## Al6C10GaHf8In (space group R3c)
ML-DFT-r2SCAN results
shear modulus: 116 GPa

## CrC (space group P63/mmc)
ML-DFT-r2SCAN results
shear modulus: 224 GPa